Estimates for ideal, clean interfaces

* Pnma NiGe(101) on P-3m1 CaMg2Sb2(0001): surrogate r2SCAN+rVV10 (remark: this method failed a lab check: work of separation) ideal work of separation 1.53 J m⁻²
* Fm-3m NdSe(100) on Pm-3m YMg(100): surrogate r2SCAN+rVV10 ideal work of separation 1.28 J m⁻²
* LaTe(100) [Fm$\bar{3}$m] with a TiAl(001) [P4/mmm] overlayer: surrogate r2SCAN+rVV10 ideal work of separation 1.91 J m⁻²
* LaCd(111) [Pm$\bar{3}$m] with a NbIr(101) [P4/mmm] overlayer: surrogate r2SCAN+rVV10 ideal work of separation 2.72 J m⁻²